Machine-learning estimates, not calculations

hexagonal Tm(0001)/trigonal Pd3P2S8(0001) interface by ML-predicted r²SCAN+rVV10 (remark: this method failed a lab check: work of separation) -> W_sep 2.2 J/m²
Fm-3m Th(111) on P-3m1 Ta2C(0001) by ML-predicted r²SCAN+rVV10 -> W_sep 3.5 J/m²
cubic LuPd(110)/cubic Li2Te(110) interface by ML-predicted r²SCAN+rVV10 (remark: this method failed a lab check: work of separation) -> W_sep 1.12 J/m²
Cmcm CaAg(111) on Fm-3m TiN(100) by ML-predicted r²SCAN+rVV10 -> W_sep 1.11 J/m²
Pb(111) on LiF(110) (rock salt structure) by ML-predicted r²SCAN+rVV10 (remark: this method failed a lab check: a work of adhesion's change between two substrates) -> W_sep 0.31 J/m²
hexagonal Ti(10-10)/orthorhombic Mo2C(010) interface by ML-predicted r²SCAN+rVV10 -> W_sep 5.39 J/m²
tetragonal Pd4Se(001)/cubic BaF2(111) interface by ML-predicted r²SCAN+rVV10 (remark: this method failed a lab check: work of separation) -> W_sep 0.67 J/m²
tetragonal Ba2Nb5O9(001)/hexagonal Tb(10-10) interface by ML-predicted r²SCAN+rVV10 -> W_sep 2.46 J/m²
cubic K2Se(110)/monoclinic Nb2O5(100) interface by ML-predicted r²SCAN+rVV10 -> W_sep 0.49 J/m²
Al(001) on B-ended NbB2(0001) (aluminium diboride structure) by ML-predicted r²SCAN+rVV10 (remark: this method has passed no lab check, and failed one on pairs that react) -> W_sep 2.75 J/m²
orthorhombic Fe3Al2Si4(001)/monoclinic Pt6Si5(001) interface by ML-predicted r²SCAN+rVV10 -> W_sep 3.67 J/m²
Fm-3m Cu(100) on I4/mcm Zr2Ni(110) by ML-predicted r²SCAN+rVV10 -> W_sep 3.41 J/m²
hexagonal WB2(0001)/cubic RuAl(110) interface by ML-predicted r²SCAN+rVV10 -> W_sep 5.49 J/m²
kesterite Cu2ZnSnS4(100)/rhombohedral La4Ti3O12(10-14) interface by ML-predicted r²SCAN+rVV10 -> W_sep 1.4 J/m²
I4/mmm Y2BiO2(001) on P4mm BaTiO3(110) by ML-predicted r²SCAN+rVV10 (remark: this method failed a lab check: work of separation) -> W_sep 1.78 J/m²
orthorhombic VB(010)/hexagonal AuSn(0001) interface by ML-predicted r²SCAN+rVV10 -> W_sep 3.47 J/m²
L12 CuAu3(111)/perovskite GdScO3(110) interface by ML-predicted r²SCAN+rVV10 (remark: this method failed a lab check: work of separation) -> W_sep 1.08 J/m²
B2 TiTc(111)/orthorhombic CaTiO3(010) interface by ML-predicted r²SCAN+rVV10 (remark: this method failed a lab check: work of separation) -> W_sep 2.8 J/m²
orthorhombic Ru2Si(010)/cubic SrN2O6(110) interface by ML-predicted r²SCAN+rVV10 (remark: this method failed a lab check: work of separation) -> W_sep 0.9 J/m²
R-3m PdCoO2(0001) on Fm-3m LaMg3(100) by ML-predicted r²SCAN+rVV10 -> W_sep 4.9 J/m²
tetragonal SrGa4(103)/tetragonal CuInSe2(101) interface by ML-predicted r²SCAN+rVV10 (remark: this method failed a lab check: work of separation) -> W_sep 0.93 J/m²
tetragonal Nb5Te4(110)/hexagonal Ru(10-10) interface by ML-predicted r²SCAN+rVV10 -> W_sep 2.55 J/m²
I4/mcm V5Si3(101) on Cmcm CaTi2O4(010) by ML-predicted r²SCAN+rVV10 -> W_sep 2.37 J/m²
P42/mnm GeO2(100) on C2/m Sc2Si2O7(110) by ML-predicted r²SCAN+rVV10 -> W_sep 0.43 J/m²